- CoSb2O4 (#84): ML-r²SCAN+U enthalpy of formation -1.43 eV per atom
- amorphous Sn0.9As0.06S0.04: ML-r²SCAN with HSE06's shift (remark: a learned potential made the glass; this method failed a lab check) predicted E_g (Tauc) 0.29 eV
- silicon disulfide (#142), In_Si defect: ML-r²SCAN+rVV10 with HSE06 band edges (remark: further charges may be stable) (0/-) CTL above the VBM 1.16 eV
- junction between Sr0.5Ba0.5HfO3 and LaSc0.75Al0.25O3 (substrate: SrTiO3(001)): an ML model of a dielectric-dependent hybrid + SOC (remark: this method failed a lab check) conduction band lineup (second layer measured from the first layer) 0.84 eV
- amorphous Si0.59La0.27Al0.14O1.795: ML-r²SCAN (remark: a learned potential made the glass) energy of formation -3.18 eV per atom
- ZnNaGe(110) slab (#129): ML-r²SCAN workfunction 3.51 eV
- AlBa3(111) slab (#221): an ML model of the study of adsorption in HSE06+D4 (starting from r²SCAN+rVV10's structures) energy of adsorption of CO from the D4-corrected HSE06 hybrid functional -1.56 eV
- SnInAgS4 (#91): ML-HSE06 ε_∞ 6.64